Properties predicted by machine learning for materials that may not exist (not first-principles results):

| Formula | Theory | Remark | Formation energy [eV/atom] |
|---|---|---|---|
| Se0.44S0.22Ge0.21Te0.13 glass | ML-r2SCAN+rVV10 | a learned potential made the glass | -0.12 |